Learned estimates of DFT results for real and hypothetical materials (not calculations):

When amorphous Si65Cr35 at 2.515 g/cm³ is calculated with ML-r²SCAN+rVV10 (remark: a learned potential made the glass), the modulus of elasticity in tension is 168 GPa. We ran ML-r²SCAN+rVV10 on amorphous Hf64Si19Ta14Al3 oxide (remark: a learned potential made the glass) and found that its modulus of elasticity in tension is 120 GPa. We ran ML-r²SCAN+rVV10 on amorphous GeSiON (18.7 at.% Ge, 16.6 at.% Si, 53.1 at.% O and 11.7 at.% N) (remark: a learned potential made the glass) and found that its modulus of elasticity in tension is 73 GPa. We ran ML-r²SCAN+rVV10 on amorphous gallium tantalum zirconium oxide (Ga<sub>0.48</sub>Ta<sub>0.38</sub>Zr<sub>0.14</sub>O<sub>1.95</sub>) (remark: a learned potential made the glass) and found that its modulus of elasticity in tension is 99 GPa. When amorphous boron silicon yttrium oxide (B<sub>0.52</sub>Si<sub>0.35</sub>Y<sub>0.13</sub>O<sub>1.675</sub>) is calculated with ML-r²SCAN+rVV10 (remark: a learned potential made the glass), the modulus of elasticity in tension is 51.2 GPa. We ran ML-r²SCAN+rVV10 on amorphous aluminum magnesium silicon boron oxide (Al<sub>0.47</sub>Mg<sub>0.27</sub>Si<sub>0.2</sub>B<sub>0.06</sub>O<sub>1.465</sub>) (remark: a learned potential made the glass) and found that its modulus of elasticity in tension is 113 GPa. We ran ML-r²SCAN+rVV10 on amorphous zirconium tantalum yttrium aluminum oxide (Zr<sub>0.53</sub>Ta<sub>0.21</sub>Y<sub>0.13</sub>Al<sub>0.13</sub>O<sub>1.975</sub>) (remark: a learned potential made the glass) and found that its modulus of elasticity in tension is 128 GPa. We ran ML-r²SCAN+rVV10 on amorphous Nb47Te38Hf15 oxide (remark: a learned potential made the glass) and found that its modulus of elasticity in tension is 66 GPa. When amorphous Ni85H15 at 3.221 g/cm³ is calculated with ML-r²SCAN+rVV10 (remark: a learned potential made the glass), the modulus of elasticity in tension is 302 GPa. We ran ML-DFT-r2SCAN on amorphous Co-La-P (17 at.% La and 5 at.% P, balance Co) (remark: a learned potential made the glass; the modulus is about 15% above a fully relaxed glass's) and found that its modulus of elasticity in tension is 86 GPa. We ran ML-r²SCAN+rVV10 on amorphous potassium tantalum oxide (K<sub>0.6</sub>Ta<sub>0.4</sub>O<sub>1.3</sub>) (remark: a learned potential made the glass) and found that its modulus of elasticity in tension is 36.5 GPa. We ran ML-r²SCAN+rVV10 on amorphous hafnium lanthanum strontium oxide (Hf<sub>0.44</sub>La<sub>0.35</sub>Sr<sub>0.21</sub>O<sub>1.615</sub>) (remark: a learned potential made the glass) and found that its modulus of elasticity in tension is 92 GPa. We ran ML-DFT-r2SCAN on amorphous B-Ta-Ti (35 at.% Ta and 27 at.% Ti, balance B) (remark: a learned potential made the glass; the modulus is about 15% above a fully relaxed glass's) and found that its modulus of elasticity in tension is 221 GPa. We ran ML-r²SCAN+rVV10 on amorphous Ti-Te-Ga-As (21 at.% Te, 16 at.% Ga and 8 at.% As, balance Ti) (remark: a learned potential made the glass) and found that its modulus of elasticity in tension is 86 GPa. We ran ML-r²SCAN+rVV10 on amorphous Si66Al22B12 oxynitride with 44% N (remark: a learned potential made the glass) and found that its modulus of elasticity in tension is 146 GPa. When amorphous Fe-B-P (14 at.% B and 7 at.% P, balance Fe) is calculated with ML-DFT-r2SCAN (remark: a learned potential made the glass; the modulus is about 15% above a fully relaxed glass's), the modulus of elasticity in tension is 161 GPa.